Estimates, from a fitted model

Each compound, then its ML-estimated lattice constant a [Å]
Sr3MgZrO6 (space group R-3c) 8.81
CaY6Mn2Al7B4 (space group P4/mbm) 10.07
Sr0.8Sc0.2O (space group Fm-3m) 8.05
VFe0.846Os0.054Sb (space group F-43m) 6.163
Ba2Nb3O10Rb (space group P4/mmm) 3.999
Y3Co29Ni4B10 (space group P4/nmm) 9.73
Nd2Mg17 (space group P6_3/mmc) 10.16
TbCeNiC3 (space group P6_3/mmc) 3.974